Values estimated by a neural network for possibly hypothetical materials:

ML-r2SCAN+U run on FeGa2(AsO4)3 [C2] finished: average sound velocity = 2.55 km s⁻¹